F$_{18}$Mn$_{3}$O$_{6}$Rb$_{4}$Tl [P2$_{1}$/m, #11] by ML-DFT (r2SCAN) -> highest zone-center longitudinal optical phonon frequency 1217 cm⁻¹
CsTiBe5CN4O7 [P2] by ML-DFT (r2SCAN) -> highest zone-center longitudinal optical phonon frequency 1842 cm⁻¹
BiCl$_{3}$ [R-3, #148] by ML-r2SCAN+rVV10 -> highest zone-center longitudinal optical phonon frequency 260 cm⁻¹
Ba$_{7}$Fe$_{6}$O$_{18}$Zr [R-3, #148] by ML-DFT (r2SCAN) -> highest zone-center longitudinal optical phonon frequency 765 cm⁻¹
NaNdO$_{2}$ [R-3m, #166] by ML-r2SCAN+rVV10 -> highest zone-center longitudinal optical phonon frequency 536 cm⁻¹
HfO$_{9}$Sr$_{3}$TiZr [P-1, #2] by ML-DFT (r2SCAN) -> highest zone-center longitudinal optical phonon frequency 811 cm⁻¹
B$_{6}$Ba$_{3}$F$_{2}$O$_{18}$Sr$_{3}$Zn$_{4}$ [P-1, #2] by ML-DFT (r2SCAN) -> highest zone-center longitudinal optical phonon frequency 1379 cm⁻¹
K2SbAsS4 [Pc] by ML-DFT (r2SCAN) -> highest zone-center longitudinal optical phonon frequency 383 cm⁻¹
BH$_{4}$Na [Cmcm, #63] by ML-DFT (r2SCAN) -> highest zone-center longitudinal optical phonon frequency 2644 cm⁻¹
C16H12N2 [P21/c] by ML-DFT (r2SCAN) -> highest zone-center longitudinal optical phonon frequency 3293 cm⁻¹
Se2ZrSnO6 [R3] by ML-r2SCAN+U -> highest zone-center longitudinal optical phonon frequency 804 cm⁻¹
AgSBiSe [Cc] by ML-r2SCAN+rVV10 -> highest zone-center longitudinal optical phonon frequency 276 cm⁻¹
Mn3Zn5FeSbO12 [Cc] by ML-r2SCAN+U -> highest zone-center longitudinal optical phonon frequency 674 cm⁻¹
Ag2CuP2O7 [C2/c] by ML-DFT (r2SCAN) -> highest zone-center longitudinal optical phonon frequency 1185 cm⁻¹
AgF$_{12}$Nb$_{2}$ [P-1, #2] by ML-r2SCAN+rVV10 -> highest zone-center longitudinal optical phonon frequency 753 cm⁻¹
Sr3Cu3As4O16 [P-1] by ML-DFT (r2SCAN) -> highest zone-center longitudinal optical phonon frequency 921 cm⁻¹